Surrogate-model predictions

Formula  Theory  Remark  Work of separation [J/m²]
rhombohedral LaAlO3(11-20) covered by palmierite-type Sr3V2O8(01-12)  ML-estimated r²SCAN+rVV10  -  1.19
cubic DyH2(111) covered by hcp Os(10-11)  ML-estimated r²SCAN+rVV10  -  3.48
P-4m2 AlInP2(100) [zincblende (110)] on P4/nmm ThOS(001)  ML-estimated r²SCAN+rVV10  -  0.92
Pm-3m ThRh3(100) on Fm-3m Co2FeGa(111)  ML-estimated r²SCAN+rVV10  -  5.23
trigonal Pr2O2S(01-11) covered by bcc Mo(111)  ML-estimated r²SCAN+rVV10  this method failed a lab check: work of separation  1.67
orthorhombic perovskite NaMgF3(001) covered by hexagonal Ta2AlC(0001)  ML-estimated r²SCAN+rVV10  this method failed a lab check: work of separation  1
hexagonal BaAgSb(0001) covered by L12 Ni3Si(111)  ML-estimated r²SCAN+rVV10  this method failed a lab check: work of separation  0.92
antifluorite K2Te(110) covered by cubic BeS(110)  ML-estimated r²SCAN+rVV10  -  0.45